Surrogate-model predictions

formula & case & theory & result \\
\hline
baddeleyite-type HfO$_{2}$ & nearest-neighbor Sc$_{Hf}$–Si$_{Hf}$ pair & estimated HSE06 & complex binding energy ((Sc$_{Hf}$-Si$_{Hf}$) (q = +1) formed from Sc$_{Hf}$ (q = 0) + Si$_{Hf}$ (q = +1), isolated defects minus complex) 0.48 eV \\
4H-SiC & vacancy-assisted diffusion of substitutional arsenic on carbon sites, q=+1 & ML-predicted HSE06 & migration barrier 5.34 eV \\
corundum (Al$_{2}$O$_{3}$) & nearest-neighbor Cu$_{Al}$–Ti$_{Al}$ pair & ML-HSE06 & complex binding energy ((Cu$_{Al}$-Ti$_{Al}$) (q = +1) formed from Cu$_{Al}$ (q = 0) + Ti$_{Al}$ (q = +1), isolated defects minus complex) 0.35 eV \\